Estimated by a model fitted to DFT

LaMg3 (111) [Fm-3m] on a Rb2Te (111) [Fm-3m] substrate
functional: ML-estimated r2SCAN+rVV10
remark: this method failed a lab check: work of separation
work of separation: 0.46 J/m²

LaRu2 (110) [Fd-3m] on a Ga2AsP (100) [P-4m2] [zincblende (110)] substrate
functional: ML-estimated r2SCAN+rVV10
remark: this method failed a lab check: work of separation
work of separation: 2.62 J/m²

Al (100) [Fm-3m] on a ThCl4 (101) [I41/amd] substrate
functional: ML-estimated r2SCAN+rVV10
remark: this method failed a lab check: work of separation
work of separation: 0.21 J/m²

TiO (20-1) [C2/m] on a ThRh3 (100) [Pm-3m] substrate
functional: ML-estimated r2SCAN+rVV10
work of separation: 4.7 J/m²

Tb2O2Te (103) [I4/mmm] on a PtAs2 (110) [Pa-3] substrate
functional: ML-estimated r2SCAN+rVV10
work of separation: 0.92 J/m²

Nb2Se (100) [C2/m] on a NaI (100) [Fm-3m] substrate
functional: ML-estimated r2SCAN+rVV10
remark: this method failed a lab check: work of separation
work of separation: 0.48 J/m²

TiO2 (110) [P42/mnm] on a NaI (110) [Fm-3m] substrate
functional: ML-estimated r2SCAN+rVV10
work of separation: 0.62 J/m²

Ni (100) [Fm-3m] on a Mo3Si (111) [Pm-3n] substrate
functional: ML-estimated r2SCAN+rVV10
work of separation: 4.48 J/m²